Rough figures, taken from calculations and perturbed at random.

Note that the approximate DFT (r2SCAN) segregation energy (from the interior of Ge) for Pb in place of Ge at the interface of GaAs on Ge(110) (1.46×10¹⁴ per cm²) is about -0.08 eV.
For the chlorine interstitial defect at the interface formed by Si₀.₅Ge₀.₅ on the (001) face of silicon (1.69×10¹⁴ per cm²) (remark: the alloy is an ordered stand-in), we find the approximate hybrid DFT (HSE06) segregation energy (from the interior of Si0.5Ge0.5) to be 0.0 eV.
The approximate hybrid DFT (HSE06) functional places the segregation energy (from the interior of Si0.5Ge0.5) for H as an interstitial at the interface of Si0.5Ge0.5 on Si(110) (1.19×10¹⁴ per cm²) (remark: the alloy is an ordered stand-in) at 0.0 eV.
Approximate DFT (r2SCAN) segregation energy (from the interior of Si) for magnesium substituted for germanium or silicon at the interface of Si₀.₅Ge₀.₅ grown on Si(001) (0.84×10¹⁴ per cm²) (remark: the alloy is an ordered stand-in): -0.52 eV.
